Predictions of a model fitted to DFT for known or invented materials

1. monoclinic Mg2Mo3O8 in C2/m, (110) surface: ML-r²SCAN+U position of filled surface states above the valence band edge 0.72 eV
2. monoclinic Rb2ZnSiTe2Se2 in C2, (001) surface: ML-r²SCAN+rVV10 position of filled surface states above the valence band edge 0.191 eV
3. monoclinic MgSiAsP in Cc, (30-1) surface: ML-r²SCAN+rVV10 position of filled surface states above the valence band edge 0.325 eV
4. orthorhombic MgSi2O5 in Cmcm, (001) surface: ML-r²SCAN+U position of filled surface states above the valence band edge 0.463 eV
5. monoclinic Mg31ZrC48 in Cm, (010) surface: ML-r²SCAN position of filled surface states above the valence band edge 0.260 eV
6. MgLi2S2 in P-3m1, (10-12) surface: ML-r²SCAN position of filled surface states above the valence band edge 0.201 eV
7. KGeCl3 in Pm-3m, (111) surface: ML-r²SCAN+U position of filled surface states above the valence band edge 0.190 eV
8. tetragonal K2SrCl4 in I4/mmm, (101) surface: ML-r²SCAN+rVV10 position of filled surface states above the valence band edge 0.231 eV
9. Mg2(SO4)S in P21/c, (010) surface: ML-r²SCAN position of filled surface states above the valence band edge 0.363 eV
10. tetragonal CuInSb4Se8 in P-42m, (101) surface: ML-r²SCAN+rVV10 position of filled surface states above the valence band edge 0.130 eV
11. RaCu3O6 in C2/m, (310) surface: ML-r²SCAN+U position of filled surface states above the valence band edge 0.252 eV
12. orthorhombic Ca2SiO4 in Pnma, (110) surface: ML-r²SCAN position of filled surface states above the valence band edge 1.00 eV
13. monoclinic Y2MgO4 in P2_1/c, (001) surface: ML-r²SCAN position of filled surface states above the valence band edge 0.454 eV
14. monoclinic CaAlNbO5 in C2/c, (10-1) surface: ML-r²SCAN position of filled surface states above the valence band edge 0.61 eV
15. monoclinic Zn2Mn3O8 in C2/m, (110) surface: ML-r²SCAN+U position of filled surface states above the valence band edge 0.347 eV
16. HfZr7O16 in P1, (10-1) surface: ML-r²SCAN+U position of filled surface states above the valence band edge 0.354 eV